Estimates for ideal, clean interfaces

Compound & Method & Remark & Result \\
\hline
CdBr2(0001) [P6_3mc] [4H polytype]/CaO(100) [Fm-3m] interface & ML-estimated r2SCAN+rVV10 & - & work of interfacial separation 0.31 J/m^2 \\
Pnma Fe3C(010) on Pm-3m PdCu3(111) & ML-estimated r2SCAN+rVV10 & - & work of interfacial separation 3.71 J/m^2 \\
Bi2Te3(0001) [R-3m]/Si(110) [Fd-3m] interface & ML-estimated r2SCAN+rVV10 & - & work of interfacial separation 0.77 J/m^2 \\
Pbam Ru5Si3(010) on Fm-3m ZrB12(100) & ML-estimated r2SCAN+rVV10 & - & work of interfacial separation 4.58 J/m^2 \\
MnF2(100) [P4_2/mnm]/Fe2O3(01-12) [R-3c] interface & ML-estimated r2SCAN+rVV10 & - & work of interfacial separation 1.15 J/m^2 \\
TaNi3(010) [Pmmn]/HfC(100) [Fm-3m] interface & ML-estimated r2SCAN+rVV10 & - & work of interfacial separation 3.56 J/m^2 \\
NbN(100) [Fm-3m]/RbI(100) [Fm-3m] interface & ML-estimated r2SCAN+rVV10 & this method failed a lab check: work of separation & work of interfacial separation 0.38 J/m^2 \\
HfSi(110) [Pnma]/YCu5(10-10) [P6/mmm] interface & ML-estimated r2SCAN+rVV10 & - & work of interfacial separation 2.88 J/m^2 \\
VNi3(001) [I4/mmm]/HfSi2(010) [Cmcm] interface & ML-estimated r2SCAN+rVV10 & - & work of interfacial separation 5.95 J/m^2 \\
P-3m1 CaCd2Sb2(0001) on I-42d CuBSe2(101) & ML-estimated r2SCAN+rVV10 & - & work of interfacial separation 0.74 J/m^2 \\
Ir(111) on La2SiO5(−101) (X1 oxyorthosilicate structure) & ML-estimated r2SCAN+rVV10 & this method failed a lab check: a work of adhesion's change between two substrates & work of separation (WoS) 1.27 J/m^2 \\
HgIn(10-14) [R-3m]/CaGa2As2(10-14) [R-3m] interface & ML-estimated r2SCAN+rVV10 & this method failed a lab check: work of separation & work of interfacial separation 0.85 J/m^2 \\
W(110) on top of rock salt-type BaO(110) & ML-estimated r2SCAN+rVV10 & this method failed a lab check: a work of adhesion's change between two substrates & work of separation (WoS) 1.61 J/m^2 \\
BaMoO3(110) [Pm-3m]/NbIr3(110) [Pm-3m] interface & ML-estimated r2SCAN+rVV10 & - & work of interfacial separation 2.8 J/m^2 \\
R-3c Ni3C(10-14) on P42/mnm Ti2N(110) & ML-estimated r2SCAN+rVV10 & - & work of interfacial separation 5.59 J/m^2 \\
AlB2(10-12) [P6/mmm]/In4Sn3O12(01-1) [P-1] interface & ML-estimated r2SCAN+rVV10 & this method failed a lab check: work of separation & work of interfacial separation 2.09 J/m^2 \\